Machine-learning estimates, not calculations

The Y_B–Sn_B pair in BN (space group F-43m) was studied in estimated HSE06, where its pair binding energy (energy cost of separating the pair) for Sn_B[+1] + Y_B[+1] -> (Sn_B–Y_B)[+2] equals -0.17 eV.
Within ML-predicted HSE06, Fe on Si's site next to La on Hf's site in HfSiO4 (space group I41/amd) is found to have a pair binding energy (energy cost of separating the pair) for Fe_Si[0] + La_Hf[−1] -> (Fe_Si–La_Hf)[−1] of 0.34 eV.
The N_i–Cu_Hf pair in m-HfO2 was studied in ML-predicted HSE06, where its pair binding energy (energy cost of separating the pair) for neutral pair from neutral constituents equals 4.3 eV.
Within ML-predicted HSE06, the P_O–C_In pair in bixbyite In2O3 (space group Ia-3) is found to have a pair binding energy (energy cost of separating the pair) for EF at the CBM of 2.49 eV.